Surrogate-model predictions

{"compound": "F-43m BeTe(111)B on P-3m1 CaMg2Sb2(0001)", "method": "estimated r2SCAN+rVV10", "work of separation per unit area [J m-2]": 0.9}
{"compound": "LaZn(100)/V₂C(110)", "method": "estimated r2SCAN+rVV10", "work of separation per unit area [J m-2]": 3.57}
{"compound": "PrMg(100)/Ca₃WO₆(10-1)", "method": "estimated r2SCAN+rVV10", "remark": "this method failed a lab check: work of separation", "work of separation per unit area [J m-2]": 1.83}
{"compound": "V₂GaC(0001)/Mo₃Si(100)", "method": "estimated r2SCAN+rVV10", "work of separation per unit area [J m-2]": 5.16}
{"compound": "Pm-3m ScRh3(110) on Fm-3m Ba2MgWO6(100)", "method": "estimated r2SCAN+rVV10", "remark": "this method failed a lab check: work of separation", "work of separation per unit area [J m-2]": 2.02}
{"compound": "V₃B₂(110)/ilmenite-type CaSnO₃(01-12)", "method": "estimated r2SCAN+rVV10", "remark": "this method failed a lab check: work of separation", "work of separation per unit area [J m-2]": 3.12}
{"compound": "TaS₂(0001)/Ni₃N(11-21)", "method": "estimated r2SCAN+rVV10", "work of separation per unit area [J m-2]": 1.65}
{"compound": "Sc₂Si₂O₇(110)/AgInS₂(101)", "method": "estimated r2SCAN+rVV10", "work of separation per unit area [J m-2]": 0.43}